Machine-learning estimates, not calculations

{"compound": "HfO2", "space_group": "Pca21", "system": "P on Hf's site next to Y on Hf's site", "method": "estimated DFT-HSE06", "binding energy Eb (P_Hf[-] + Y_Hf[-] → (P_Hf–Y_Hf)[2-], positive means attraction) [eV]": 0.1}